compound, symmetry, theory, bulk elastic modulus [GPa]
Ba6Ti7Mn4GeAs4, I4/mcm, ML-r2SCAN, 41.3
H8Sn9C4O15F6, P2_1/c, ML-r2SCAN, 17.3
YMnPt6, P4/mmm, ML-r2SCAN, 203
B3PTe3, Pc, ML-r2SCAN, 68
Ca2Pt2In3Sn, Cm, ML-r2SCAN, 74
NiBe2, P-3m1, ML-PBEsol, 173
La3YPd8N12, P6/mmm, ML-r2SCAN, 162
BaThSc4Nb6O24, P-1, ML-r2SCAN, 115
Na9Sc6SiIr3O20, C2/m, ML-r2SCAN, 123
Lu2WFe3, P63/mmc, ML-r2SCAN, 114
CePd7Au4, P-1, ML-r2SCAN, 150
Zr5CuZn4, P4/mmm, ML-r2SCAN, 115
La15GdS24, P4_2/mcm, ML-r2SCAN, 66
TaRh5In4, P4/mmm, ML-r2SCAN, 180
Ba8AuAs5, P2/m, ML-r2SCAN+rVV10, 30.9
Ba3Zr3Al3HO14, P212121, ML-r2SCAN, 120
BaCdSbBr, R3m, ML-r2SCAN+rVV10, 29.1
LaAu4, I4/m, ML-r2SCAN, 105
LiMgTiRe2SbO13, P-1, ML-r2SCAN, 44.0
NaNbMoO6, Cc, ML-r2SCAN+U, 79
K6BaNa2Hg4, Pmm2, ML-r2SCAN+rVV10, 10.0
Sr4In2O7, P2_1/c, ML-r2SCAN, 81
MnPtBi, F-43m, ML-PBEsol, 110
CsAgOsBr6, P312, ML-r2SCAN+rVV10, 16.5
SrHg3Ti4O12, R3, ML-r2SCAN, 166
La2Ti3Zn4As3N5, R-3m, ML-r2SCAN, 125
TiZnGa, Imma, ML-r2SCAN, 122
Sc3Ir4Zn, P4/mmm, ML-r2SCAN, 190
SiTe2Se2, P1, ML-r2SCAN+rVV10, 14.1
Li4In6Pd2Pt3, I4mm, ML-r2SCAN, 92
Ba2MnWO6, Fm-3m, ML-r2SCAN+U, 134
CaZr3Al6, P4/mmm, ML-r2SCAN, 86